Estimated by a model fitted to DFT

P63/mcm Sc5Ge3(10-10) on Cmcm InI(010) / ML-r2SCAN+rVV10 (remark: this method failed a lab check: work of separation) / W_sep: 1.2 J/m^2
Ta2O5 (100)/Ce (001) interface / ML-r2SCAN+rVV10 (remark: this method failed a lab check: a work of adhesion's change between two substrates) / W_sep: 1.9 J/m^2
Fm-3m Ir(111) on P6/mmm YCo5(0001) / ML-r2SCAN+rVV10 / W_sep: 4.9 J/m^2
WSi-terminated W5Si3 (110)/Zr (0001) interface / ML-r2SCAN+rVV10 (remark: this method has passed no lab check, and failed one on pairs that react) / W_sep: 4.3 J/m^2
zinc blende-type BN (110)/Pb (111) interface / ML-r2SCAN+rVV10 (remark: this method failed its lab check) / W_sep: 0.6 J/m^2
P213 RhSi (100) grown on I4/mcm Mo5Si3 (100) / ML-r2SCAN+rVV10 / W_sep: 4.1 J/m^2
P63/mmc La (0001) grown on Pm-3m SrTl (111) / ML-r2SCAN+rVV10 / W_sep: 1.6 J/m^2
P4/mbm Ta3B2(100) on Fm-3m Ni(110) / ML-r2SCAN+rVV10 / W_sep: 4.4 J/m^2
Im-3m Li (100) grown on Ibam SiS2 (010) / ML-r2SCAN+rVV10 (remark: this method failed a lab check: work of separation) / W_sep: 0.5 J/m^2
Pm-3m Ti3AlN (100) grown on Pm-3m LaZn (110) / ML-r2SCAN+rVV10 / W_sep: 2.1 J/m^2
I-42d AgInSe2 (101) grown on F-43m AlP (110) / ML-r2SCAN+rVV10 / W_sep: 0.7 J/m^2
R-3m AgInO2(01-12) on F-43m GaP(110) / ML-r2SCAN+rVV10 / W_sep: 1 J/m^2